Estimated by a model fitted to DFT

Au on Si's site next to Zn on Si's site in diamond cubic Si (Fd-3m) was studied in ML-HSE06 (remark: shallow levels aren't counted), where its transition level above valence band (-1/-2) equals 1.11 eV. Within estimated HSE06, the Y_Hf-V_Hf complex in hafnon (HfSiO4) is found to have a binding energy, neutral complex from neutral partners of 1.05 eV.